# A fitted model's guesses for materials that may not exist (not simulated directly)

cubic C (111)/CaCO3 (10-11) stack by ML-r²SCAN+rVV10 with HSE06 band edges → valence band lineup (C measured from CaCO3) 1.21 eV
hexagonal MoS2 (0001)/rhombohedral BaTiO3 (11-20) stack, lattice match 2 by ML-r²SCAN+rVV10 with HSE06 band edges → valence band lineup (MoS2 measured from BaTiO3) 1.49 eV
RbCl (100)/ε-GaSe (0001) stack by ML-r²SCAN+rVV10 with HSE06 band edges → valence band lineup (RbCl measured from GaSe) -1.68 eV
P42/nmc ZrO2(100) on P63mc AlN(10-10) by ML-r²SCAN+rVV10 with HSE06 band edges → valence band lineup (ZrO2 measured from AlN) -1.61 eV
cubic GeTe (110)/AgAlO2 (10-10) stack by ML-r²SCAN+rVV10 with HSE06 band edges → valence band lineup (GeTe measured from AgAlO2) 2.29 eV
Ba3SiO5 (110)/CaMg2N2 (0001) stack by ML-r²SCAN+rVV10 with HSE06 band edges → valence band lineup (Ba3SiO5 measured from CaMg2N2) -1.85 eV
LiI (111)/hexagonal MoTe2 (0001) stack by ML-r²SCAN+rVV10 with HSE06 band edges → valence band lineup (LiI measured from MoTe2) -0.60 eV
LiCl (100)/SiGe (110) stack by ML-r²SCAN+rVV10 with HSE06 band edges → valence band lineup (LiCl measured from SiGe) -3.40 eV
CaNb2O4 (100)/hexagonal MoS2 (0001) stack by ML-r²SCAN+rVV10 with HSE06 band edges → valence band lineup (CaNb2O4 measured from MoS2) 0.76 eV
RbAu (110)/AgInSe2 (110) stack by ML-r²SCAN+rVV10 with HSE06 band edges → valence band lineup (RbAu measured from AgInSe2) 0.64 eV
trigonal La2O3 (0001)/BaS (100) stack by ML-r²SCAN+rVV10 with HSE06 band edges → valence band lineup (La2O3 measured from BaS) -1.03 eV
LiF (100)/AlF3 (11-20) stack by ML-r²SCAN+rVV10 with HSE06 band edges → valence band lineup (LiF measured from AlF3) 1.57 eV
TiCoSb (110)/trigonal SiO2 (01-11) stack by ML-r²SCAN+rVV10 with HSE06 band edges → valence band lineup (TiCoSb measured from SiO2) 3.90 eV
PtO2 (100)/rhombohedral Al2O3 (0001) stack by ML-r²SCAN+rVV10 with HSE06 band edges → valence band lineup (PtO2 measured from Al2O3) 0.55 eV
BaF2 (111)/InP (110) stack by ML-r²SCAN+rVV10 with HSE06 band edges → valence band lineup (BaF2 measured from InP) -4.98 eV
R-3m KPrO2(10-14) on P63mc CdSe(11-20) by ML-r²SCAN+rVV10 with HSE06 band edges (remark: 4f levels left out) → valence band lineup (KPrO2 measured from CdSe) -0.61 eV
RuTe2 (110)/BaO (100) stack, lattice match 2 by ML-r²SCAN+rVV10 with HSE06 band edges → valence band lineup (RuTe2 measured from BaO) -0.07 eV
PrOI (001)/BaMoO4 (101) stack by ML-r²SCAN+rVV10 with HSE06 band edges (remark: 4f levels left out) → valence band lineup (PrOI measured from BaMoO4) -0.01 eV
Si3Ge (112) [diamond structure (110)]/Sb2Te3 (0001) stack by ML-r²SCAN+rVV10 with HSE06 band edges → valence band lineup (Si3Ge measured from Sb2Te3) -0.09 eV
BaBr2 (001)/Li3NbO4 (110) stack by ML-r²SCAN+rVV10 with HSE06 band edges → valence band lineup (BaBr2 measured from Li3NbO4) 0.90 eV
ZnO2H2 (001)/BeO (11-20) stack by ML-r²SCAN+rVV10 with HSE06 band edges → valence band lineup (ZnO2H2 measured from BeO) 0.15 eV
AlGaAs2 (112) [zincblende (110)]/Ge (100) stack, lattice match 4 by ML-r²SCAN+rVV10 with HSE06 band edges → valence band lineup (AlGaAs2 measured from Ge) -0.86 eV
InAs (110)/InVO4 (011) stack, lattice match 2 by ML-r²SCAN+rVV10 with HSE06 band edges → valence band lineup (InAs measured from InVO4) 3.00 eV
Y2GeO5 (10-1)/Ca4Bi2O (001) stack by ML-r²SCAN+rVV10 with HSE06 band edges → valence band lineup (Y2GeO5 measured from Ca4Bi2O) -4.90 eV